| compound | space group | case | theory | remark | result |
|---|---|---|---|---|---|
| Hf0.79Sr0.13Si0.08O1.87 glass | - | - | ML-r²SCAN+rVV10 | a learned potential made the glass | density 8.20 g/cm3 |
| trigonal Ag2 Al3 Cu2 Nb1 | No. 162 | - | ML-DFT (r2SCAN) | - | compression modulus 128 GPa |
| trigonal Mg9 Ni6 Zn5 | No. 164 | - | ML-DFT (r2SCAN) | - | shear elastic modulus 37.0 GPa |
| tetragonal calcium bismuth tantalate | No. 139 | - | ML-hybrid DFT (HSE06) | - | optical permittivity ε_opt 5.13 |
| Ni7TiO16 | P-3m1 | O migration by the vacancy mechanism, charge: 2, path: the easiest | ML-r²SCAN+U on a learned potential's paths | - | barrier height for migration 2.20 eV |
| orthorhombic Al2 F27 Li3 Ti3 Zn3 | No. 65 | - | ML-r²SCAN+U | - | compression modulus 74 GPa |
| tetragonal Al4 Si1 | No. 87 | neutral Al monovacancy, Al-rich | ML-DFT (r2SCAN) | - | defect formation enthalpy ΔHf 0.31 eV |
| Te0.61Hf0.25W0.14O2.14 glass | - | - | ML-r²SCAN+rVV10 | a learned potential made the glass | energy of formation -1.92 eV per atom |
| amorphous Ta0.6Ti0.4O2.3 on GaN | - | - | ML-r²SCAN with hybrid band edges | a learned potential made the glass; this method failed a lab check | ΔEc (insulator relative to the semiconductor) 0.97 eV |
| monoclinic beryllium sulfate | No. 13 | antisite Be on the S sublattice | ML-r²SCAN with HSE06 band edges | further charges may be stable | transition level ε(+/0) measured from the VBM 1.97 eV |
| 1L PdS2 on a Pt(110) electrode | - | - | ML-r²SCAN+rVV10 | - | energy per unit area to separate the interface into unrelaxed slabs 1.81 J m⁻² |
| orthorhombic Cl3 Fr1 I5 Tl5 | No. 62 | - | ML-r²SCAN+rVV10 | - | electron effective mass 1.02 m_0 |
| monoclinic Al1 As1 In2 S3 | No. 8 | - | ML-r²SCAN+rVV10 | without LO-TO splitting | highest optical phonon frequency at Γ 478 cm-1 |
| InGaN2(100) [wurtzite (11-20)]/LaYO3(100) junction | - | - | ML-r²SCAN+rVV10 | this method failed a lab check | work of separation 2.09 J m⁻² |
| tetragonal Cl4 I2 Rb2 Re1 | No. 87 | - | ML-r²SCAN+rVV10 | - | electron effective mass 5.1 m_0 |
| triclinic Be3 K1 O6 Ta1 | No. 2 | - | ML-DFT (r2SCAN) | - | static relative permittivity 9.3 |